Approximate values: calculated results with some random noise added.

The entry for Sn hopping between interstitial positions in corundum aluminum oxide (R-3c, 4+ charge state) (remark: 1 of the search's elastic bands or relaxations gave no result, which could hide a lower path; In r2SCAN a form with the displaced host atom further from the guest, or the host further rearranged, lies up to 0.4 eV below the lowest compact form) records the approximate DFT-HSE06 migration barrier in all three dimensions as about 3.46 eV.
Evaluating the migration barrier in all three dimensions for Br hopping between interstitial positions in rock-salt magnesia (Fm-3m, 1- charge state) with approximate DFT-HSE06 gives about 1.6 eV.
The approximate DFT-r2SCAN data give the migration barrier in all three dimensions for Ta hopping between interstitial positions in garnet Y3Al5O12 (Ia-3d, 5+ charge state) (remark: In r2SCAN a form with the displaced host atom further from the guest, or the host further rearranged, lies up to 0.5 eV below the lowest compact form) as about 1.96 eV.
The predicted migration barrier within the (0 0 1) plane for Ti migration by the interstitial mechanism in BeO (P63mc, wurtzite, charge +2, unpaired electrons: 2), using approximate DFT-HSE06, is 0.8 eV.
Method: approximate DFT-r2SCAN; property: migration barrier within the (0 0 1) plane; structure: Co hopping between interstitial positions in wurtzite zinc(II) oxide (P63mc, 2+ charge state, unpaired electrons: 3); value: about 0.63 eV.
Density functional theory with approximate DFT-HSE06 puts the migration barrier height along [1 0 0] for Ru hopping between interstitial positions in rutile germania (P42/mnm, 2+ charge state) at 2.80 eV.
In this work, the migration barrier within the (0 0 1) plane for Zn-vacancy-assisted migration of Zn-site Al in wurtzite zinc(II) oxide (P63mc, 1- charge state) at the approximate DFT-r2SCAN level is 2.01 eV.
Within approximate DFT-r2SCAN, the migration barrier in all three dimensions for Zn-vacancy-assisted migration of Zn-site Ni in zinc-blende ZnSe (F-43m, 2- charge state, unpaired electrons: 2) comes to about 0.8 eV.
The migration barrier in all three dimensions for Li hopping between interstitial positions in diamond-cubic carbon (Fd-3m, 1+ charge state), according to approximate DFT-r2SCAN, is 2.1 eV.
The migration barrier within the (0 0 1) plane for Pd hopping between interstitial positions in rhombohedral lithium tantalate (R3c, neutral charge state) (remark: In r2SCAN a form with the displaced host atom further from the guest, or the host further rearranged, lies up to 0.4 eV below the lowest compact form), according to approximate DFT-r2SCAN, is about 0.32 eV.
The approximate DFT-r2SCAN value of the migration barrier height along [0 0 1] for Na hopping between interstitial positions in zircon-type ZrSiO4 (I41/amd, 1+ charge state) is about 0.0 eV.
For Pd hopping between interstitial positions in fluorite-type calcium fluoride (Fm-3m, neutral charge state), the approximate DFT-HSE06 migration barrier in all three dimensions is 1.0 eV.
Evaluating the migration barrier within the (0 0 1) plane for He hopping between interstitial positions in tetragonal stannous oxide (P4/nmm, neutral charge state) with approximate DFT-HSE06 gives about 0.45 eV.
Next is La migration by the interstitial mechanism in InGaZnO4 (P2/m, ordered crystalline, charge +3) (remark: In r2SCAN another form that isn't compact lies up to 0.5 eV below the one that the barrier counts from), where approximate DFT-HSE06 puts the migration barrier height along [0 1 0] at 1.9 eV.
The approximate DFT-r2SCAN number for the migration barrier in all three dimensions of Ga hopping between interstitial positions in rhombohedral LAO (R-3c, 1+ charge state) is 0.97 eV.
What does approximate DFT-r2SCAN give for the migration barrier in all three dimensions of Mn migration by the interstitial mechanism in Ge (Fd-3m, diamond-cubic, charge +2, unpaired electrons: 5)? 0.15 eV.
